Machine-learning estimates for known or invented materials (not calculations)

We ran ML-DFT-r2SCAN on amorphous Co61N27B12 (remark: a learned potential made the glass; the modulus is about 15% above a fully relaxed glass's) and found that its Young's modulus is 160 GPa. When amorphous Al0.67La0.33O1.128N0.248 is calculated with ML-r²SCAN+rVV10 (remark: a learned potential made the glass), the Young's modulus is 113 GPa. When amorphous 80P2O5-20Ga2O3 (mol%) is calculated with ML-r²SCAN+rVV10 (remark: a learned potential made the glass), the Young's modulus is 54 GPa. We ran ML-r²SCAN+rVV10 on amorphous Si0.73Ta0.12Ti0.08Al0.07O1.549N0.317 (remark: a learned potential made the glass) and found that its Young's modulus is 93 GPa. When amorphous InO0.586N0.61 is calculated with ML-r²SCAN+rVV10 (remark: a learned potential made the glass), the Young's modulus is 99 GPa. We ran ML-DFT-r2SCAN on amorphous W69Cu31 (remark: a learned potential made the glass; the modulus is about 15% above a fully relaxed glass's) and found that its Young's modulus is 185 GPa. When amorphous 26.6La2O3-40.5HfO2-32.9MgO (mol%) is calculated with ML-r²SCAN+rVV10 (remark: a learned potential made the glass), the Young's modulus is 105 GPa. We ran ML-r²SCAN+rVV10 on amorphous Ge32Si36S32 (remark: a learned potential made the glass) and found that its Young's modulus is 62 GPa. We ran ML-r²SCAN+rVV10 on amorphous 90.7ZnO-9.3Ga2O3 (mol%) (remark: a learned potential made the glass) and found that its Young's modulus is 89 GPa. When amorphous Co42B43Ge15 is calculated with ML-DFT-r2SCAN (remark: a learned potential made the glass; the modulus is about 15% above a fully relaxed glass's), the Young's modulus is 170 GPa. We ran ML-r²SCAN+rVV10 on amorphous Zr28Se63Te9 (remark: a learned potential made the glass) and found that its Young's modulus is 34.2 GPa. When amorphous Sb8Se68Si24 is calculated with ML-r²SCAN+rVV10 (remark: a learned potential made the glass), the Young's modulus is 13.1 GPa. We ran ML-r²SCAN+rVV10 on amorphous Si17As6S44Hf33 (remark: a learned potential made the glass) and found that its Young's modulus is 73 GPa. We ran ML-r²SCAN+rVV10 on amorphous Ge14Se49Te37 (remark: a learned potential made the glass) and found that its Young's modulus is 16.1 GPa. We ran ML-DFT-r2SCAN on amorphous Co68B21Al11 (remark: a learned potential made the glass; the modulus is about 15% above a fully relaxed glass's) and found that its Young's modulus is 180 GPa. When amorphous Co65Ti11Ta13Fe11 is calculated with ML-DFT-r2SCAN (remark: a learned potential made the glass; the modulus is about 15% above a fully relaxed glass's), the Young's modulus is 156 GPa.